# Neural-network predictions

Formula  Space group  Case  Theory  Remark  Result
AgBiCuF6  C2/c, monoclinic  -  ML-r2SCAN meta-GGA  -  formation enthalpy -1.93 eV/atom
Ba2TbRuO6  P21/c, monoclinic  -  ML-r2SCAN meta-GGA  without LO-TO splitting  highest Γ-point phonon frequency 768 cm-1
Ca6RuAg5  Cmmm  -  ML-r2SCAN meta-GGA  -  formation enthalpy -0.17 eV/atom
Hf2Pt9Ag  P4/mmm  (001) surface  an ML model of the study of adsorption in HSE06+D4 (starting from r²SCAN's structures)  -  HSE06-D4 E_ad of H -0.76 eV